Rough figures, taken from calculations and perturbed at random

Q: What does approximate HSE06 give for the Te_As-V_Ga pair in CuAu-type InGaAs2 (an ordered alloy) (remark: v_Ga can rearrange into a lower defect)?
A: The binding energy (positive if they attract) (Te_As(+1) + v_Ga(-2) → Te_As–v_Ga(-1)) is 1.18 eV.

Task: estimate the approximate HSE06 result for one H atom in an interstitial position next to Si on the Hf sublattice in HfZrO4 (space group Pc) (an ordered alloy).
Answer: binding energy (positive if they attract) (Fermi level at the host's own trapped hole's level) 0.44 eV

Task: estimate the approximate HSE06 result for P on C's site next to interstitial N in 4H-SiC (remark: N_i can rearrange into a lower defect).
Answer: neutral binding energy 1.91 eV

Task: estimate the approximate HSE06 result for aluminum substituting for gallium paired with a Ga_i interstitial in wurtzite GaN (remark: the host may rearrange around Al_Ga–Ga_i(+1)).
Answer: charge-conserving binding energy for Al_Ga(0) + Ga_i(+1) → Al_Ga–Ga_i(+1) 0.02 eV

Task: estimate the approximate HSE06 result for the nearest-neighbour configuration of a single Hf atom replacing In and Ga occupying one In site in bixbyite In2O3.
Answer: complex binding energy, Ga_In(0) + Hf_In(+1) → Ga_In–Hf_In(+1) 0.2 eV

Q: What does approximate HSE06 give for As on Ge's site next to C on Ge's site in Ge-I?
A: The reaction energy gain for As_Ge(+1) + C_Ge(0) → As_Ge–C_Ge(+1) is -0.12 eV.

Q: What does approximate HSE06 give for substitutional C on the O site as a nearest neighbour of Ge at a site normally held by Al in α-Al2O3 (remark: C_O–Ge_Al(+5) may not be converged; C_O(+4) may not be converged)?
A: The pair binding energy at total charge +5 is -1.17 eV.

Task: estimate the approximate HSE06 result for Cl substituting for O adjacent to an interstitial H atom in monoclinic ZrO2 (remark: the host may rearrange around Cl_O(+3)).
Answer: binding energy of the complex formed via Cl_O(+3) + H_i(+1) → Cl_O–H_i(+4) 0.14 eV

Task: estimate the approximate HSE06 result for substitutional Al on the C site directly beside Ge occupying one C site in cubic diamond (C).
Answer: binding energy (Fermi level at the conduction band's bottom) -2.81 eV

Q: What does approximate HSE06 give for Cl on O's site next to Zn on Ga's site in β-Ga2O3?
A: The binding energy for Cl_O(+1) + Zn_Ga(0) → Cl_O–Zn_Ga(+1) is 0.18 eV.

Task: estimate the approximate HSE06 result for a Sr atom occupying a Hf site beside C replacing an O atom in monoclinic HfO2 (space group P21/c) (remark: the host may rearrange around Sr_Hf(0)).
Answer: E_B (neutral) 4.84 eV

Task: estimate the approximate HSE06 result for Al occupying one Ti site paired with Mg occupying one Ti site at nearest-neighbour distance in anatase (TiO2) (remark: the host may rearrange around Al_Ti–Mg_Ti(0); the host may rearrange around Mg_Ti(+1)).
Answer: binding energy (positive if they attract) (Al_Ti(-1) + Mg_Ti(+1) → Al_Ti–Mg_Ti(0)) 1.24 eV